## amorphous In50Mg26Sb24 oxide
ML-r2SCAN with HSE06's shift results
remark: a learned potential made the glass; this method failed a lab check
n at 633 nm: 2.01

## a-B$_2$O$_3$–SiO$_2$–ZnO–Al$_2$O$_3$ (21.7 mol% B$_2$O$_3$, 40.8 mol% SiO$_2$, 27.6 mol% ZnO, 9.9 mol% Al$_2$O$_3$)
ML-r2SCAN with HSE06's shift results
remark: a learned potential made the glass; this method failed a lab check
n at 633 nm: 1.56

## a-Bi$_2$O$_3$–TeO$_2$ (37 mol% Bi$_2$O$_3$, 63 mol% TeO$_2$)
ML-r2SCAN with HSE06's shift results
remark: a learned potential made the glass; this method failed a lab check
n at 633 nm: 2.29

## a-HfO$_2$–La$_2$O$_3$–Al$_2$O$_3$ (79.5 mol% HfO$_2$, 12 mol% La$_2$O$_3$, 8.4 mol% Al$_2$O$_3$)
ML-r2SCAN with HSE06's shift results
remark: a learned potential made the glass; this method failed a lab check
n at 633 nm: 2.03

## amorphous Zn56W33Mg11 oxide
ML-r2SCAN with HSE06's shift results
remark: a learned potential made the glass; this method failed a lab check
n at 633 nm: 1.94

## a-P$_{0.58}$La$_{0.42}$O$_{1.64}$N$_{0.29}$
ML-r2SCAN with HSE06's shift results
remark: a learned potential made the glass; this method failed a lab check
n at 633 nm: 1.83

## a-Al$_2$O$_3$–HfO$_2$–SiO$_2$ (90.5 mol% Al$_2$O$_3$, 5.7 mol% HfO$_2$, 3.8 mol% SiO$_2$)
ML-r2SCAN with HSE06's shift results
remark: a learned potential made the glass; this method failed a lab check
n at 633 nm: 1.69

## a-In$_2$O$_3$–ZnO–Ga$_2$O$_3$–SiO$_2$ (36.8 mol% In$_2$O$_3$, 28.6 mol% ZnO, 13.5 mol% Ga$_2$O$_3$, 21.1 mol% SiO$_2$)
ML-r2SCAN with HSE06's shift results
remark: a learned potential made the glass; this method failed a lab check
n at 633 nm: 1.96

## a-Si$_{0.38}$Y$_{0.37}$Al$_{0.25}$O$_{0.68}$N$_{0.68}$
ML-r2SCAN with HSE06's shift results
remark: a learned potential made the glass; this method failed a lab check
n at 633 nm: 2.00

## amorphous Na75Mg19Y6 oxide
ML-r2SCAN with HSE06's shift results
remark: a learned potential made the glass; this method failed a lab check
n at 633 nm: 1.73

## a-SiO$_2$–B$_2$O$_3$–CaO (88.2 mol% SiO$_2$, 7.5 mol% B$_2$O$_3$, 4.3 mol% CaO)
ML-r2SCAN with HSE06's shift results
remark: a learned potential made the glass; this method failed a lab check
n at 633 nm: 1.47

## a-SiO$_2$–Ta$_2$O$_5$ (92.5 mol% SiO$_2$, 7.5 mol% Ta$_2$O$_5$)
ML-r2SCAN with HSE06's shift results
remark: a learned potential made the glass; this method failed a lab check
n at 633 nm: 1.54

## amorphous Si42H35Al12Co11 oxide
ML-r2SCAN with HSE06's shift results
remark: a learned potential made the glass; this method failed a lab check
n at 633 nm: 1.55

## a-Si$_{0.66}$La$_{0.3}$Y$_{0.04}$O$_{1.35}$N$_{0.32}$
ML-r2SCAN with HSE06's shift results
remark: a learned potential made the glass; this method failed a lab check
n at 633 nm: 1.82

## a-Ta$_2$O$_5$–HfO$_2$–SiO$_2$ (38.9 mol% Ta$_2$O$_5$, 31.9 mol% HfO$_2$, 29.2 mol% SiO$_2$)
ML-r2SCAN with HSE06's shift results
remark: a learned potential made the glass; this method failed a lab check
n at 633 nm: 1.95

## amorphous N60Ta40 at 2.854 g/cm³
ML-r2SCAN with HSE06's shift results
remark: a learned potential made the glass; this method failed a lab check
n at 633 nm: 2.7

## a-ZnO–SnO$_2$–BaO–SiO$_2$ (42 mol% ZnO, 40 mol% SnO$_2$, 11 mol% BaO, 7 mol% SiO$_2$)
ML-r2SCAN with HSE06's shift results
remark: a learned potential made the glass; this method failed a lab check
n at 633 nm: 1.98

## a-Si$_{0.84}$B$_{0.16}$O$_{1.02}$N$_{0.6}$
ML-r2SCAN with HSE06's shift results
remark: a learned potential made the glass; this method failed a lab check
n at 633 nm: 1.66

## a-Bi$_2$O$_3$–ZrO$_2$–HfO$_2$ (52.7 mol% Bi$_2$O$_3$, 30.5 mol% ZrO$_2$, 16.8 mol% HfO$_2$)
ML-r2SCAN with HSE06's shift results
remark: a learned potential made the glass; this method failed a lab check
n at 633 nm: 2.32

## amorphous Ta59Mg27Zn14 oxide
ML-r2SCAN with HSE06's shift results
remark: a learned potential made the glass; this method failed a lab check
n at 633 nm: 2.01

## a-ZnO–Ga$_2$O$_3$–SiO$_2$–HfO$_2$ (65.9 mol% ZnO, 11.7 mol% Ga$_2$O$_3$, 17.9 mol% SiO$_2$, 4.5 mol% HfO$_2$)
ML-r2SCAN with HSE06's shift results
remark: a learned potential made the glass; this method failed a lab check
n at 633 nm: 1.86

## a-Sr$_{12}$Si$_{11}$N$_{23}$H$_{54}$ (at.%, 2.170 g/cm3)
ML-r2SCAN with HSE06's shift results
remark: a learned potential made the glass; this method failed a lab check
n at 633 nm: 2.00

## amorphous Ge41Li40Si19 oxynitride with 31% N
ML-r2SCAN with HSE06's shift results
remark: a learned potential made the glass; this method failed a lab check
n at 633 nm: 1.81

## a-Al$_2$O$_3$–ZrO$_2$ (70.9 mol% Al$_2$O$_3$, 29.1 mol% ZrO$_2$)
ML-r2SCAN with HSE06's shift results
remark: a learned potential made the glass; this method failed a lab check
n at 633 nm: 1.79